ML-r²SCAN+rVV10 predicts that the Ir(001)/MoB(112) interface (remark: this method failed a lab check) has a work of separation W_sep of 5.35 J/m2.